| Crystal | Symmetry | Theory | Stiffness matrix element C$_{13}$ [GPa] |
|---|---|---|---|
| Sr$_{3}$TiTcSe$_{7}$ | P2/c | ML-r²SCAN | 30 |
| V6Ag | R-3 | ML-r²SCAN | 102 |
| YSc2Ge3Au3S6O3 | P-1 | ML-r²SCAN | 34 |
| Zr$_{5}$Sr$_{4}$Ge | P4/mmm | ML-r²SCAN | 24 |
| Zr$_{2}$CrB$_{2}$ | P4/mbm | ML-r²SCAN | 102 |
| BiOF | Pnma | ML-r²SCAN+rVV10 | 43 |
| Sr$_{3}$Al$_{2}$As$_{4}$ | Pnnm | ML-r²SCAN+rVV10 | 28 |
| NaTiO(PO$_{4}$) | P4$_{2}$nm | ML-r²SCAN | 58 |
| Ag2PtAlTe4 | I4/mmm | ML-r²SCAN+rVV10 | 53 |
| NdPO$_{4}$ | I4$_{1}$/acd | ML-r²SCAN | 94 |
| SrRhGe$_{2}$Al | Imm2 | ML-r²SCAN | 62 |
| Hf$_{6}$As$_{3}$P$_{9}$W$_{2}$O$_{48}$ | P2$_{1}$2$_{1}$2 | ML-r²SCAN+U | 40 |
| La3Ga4As4O2 | I4/mmm | ML-r²SCAN | 42 |
| GdGeO | R-3m | ML-r²SCAN | 59 |
| Ti$_{4}$Al$_{2}$OAs | P2/m | ML-r²SCAN+rVV10 | 91 |
| CdInPTe | Pnma | ML-r²SCAN+rVV10 | 35 |
| Bi$_{2}$Pd$_{3}$IrO$_{8}$ | P$\bar{1}$ | ML-r²SCAN | 67 |
| Al$_{4}$AgGa | Cmmm | ML-r²SCAN | 68 |
| YPt$_{7}$Ge$_{2}$ | I4/mmm | ML-r²SCAN | 151 |
| NaSr$_{3}$SbO$_{6}$ | R$\bar{3}$c | ML-r²SCAN | 51 |
| BaRh$_{2}$GeP | I4mm | ML-r²SCAN | 51 |
| BaRhGa | Pnma | ML-r²SCAN | 28 |
| K$_{3}$Ga$_{6}$Pt$_{2}$Au$_{2}$ | I4/mmm | ML-r²SCAN | 22 |
| Ba$_{2}$MgAs$_{2}$ | Cmc2$_{1}$ | ML-r²SCAN+rVV10 | 26 |
| Lu2(SO4)3 | R-3c | ML-r²SCAN | 40 |
| Mg$_{3}$PtAl$_{3}$Si$_{2}$ | P$\bar{6}$2m | ML-r²SCAN | 60 |
| La6YIn | P4/mmm | ML-r²SCAN | 22 |
| Ta5Mn4Co | P4/mmm | ML-r²SCAN | 142 |
| Sr$_{7}$In$_{28}$Si$_{5}$Bi$_{21}$Ir$_{8}$ | P4/mmm | ML-r²SCAN | 37 |
| TiMgIn | P$\bar{6}$2m | ML-r²SCAN | 47 |
| Mg$_{4}$Sc$_{6}$Zn$_{20}$Bi$_{15}$Au$_{5}$ | P$\bar{6}$ | ML-r²SCAN | 44 |
| Sr$_{2}$TiCrS$_{6}$ | P$\bar{3}$m1 | ML-r²SCAN | 35 |